ML estimates for materials that may not exist.

ML-r2SCAN predicts that InWO3 [#221] has a cohesive energy of 5.39 eV/atom.

ML-r2SCAN + spin-orbit coupling gives MgC4N3H5Cl2 [#11] a valence spin splitting coefficient α of 0.0000 eV Å.

ML-r2SCAN gives Ba6Sr2Mg3NbAl8 [#47] a volume of 32.4 Å³ per atom.

ML-r2SCAN gives Ba2GaPN4 [#31] (T = 300 K) a frequency below which heat is carried (50%) of 52.2 cm-1.

ML-r2SCAN gives Nb2NiPt3 [Pmmm] a density of 15.1 g/cm³.

ML-r2SCAN + spin-orbit coupling gives Y2Tl2O7 [Cm] a valence spin splitting coefficient α of 0.1071 eV Å.

ML-r2SCAN predicts that Ti3Pd [#185] has an interband ε2 (2 eV) of 22.8.

ML-r2SCAN gives NaCaHgAlS4 [#5] a vibrational free energy (200 K) of 12.8 meV/atom.

ML-r2SCAN shifted to the HSE06 gap predicts that La3InS6 [Cmc21] has an onset of direct absorption at 1 per μm of 3.35 eV.

ML-r2SCAN gives NiGe2O5 [#15] an isochoric specific heat at 298 K of 0.498 J/(g K).

ML-r2SCAN predicts that Ce3Co9Os4S2 [P6/mmm] has an elastic constant (C44) of 49.6 GPa.

ML-r2SCAN gives a neutral P vacancy in Ca2PN3 [Cmc21] (P-rich) a unrelaxed formation energy of 13.3 eV.

ML-r2SCAN predicts that Sm2O2Se [#164] (T = 300 K) has a heat capacity weighted anharmonic linewidth percent of frequency of 1.03.

ML-r2SCAN+rVV10 gives Cu2CdSiSe3S [#8] a volume of 21.4 Å³ per atom.

ML-r2SCAN predicts that Mg3NiGa3Au2 [#189] has an interband ε2 (3 eV) of 15.0.

ML-r2SCAN predicts that Mg8In3 [#12] has an absorption of a small sphere in water (700 to 1350 nm) of 1.60 μm²/μm³.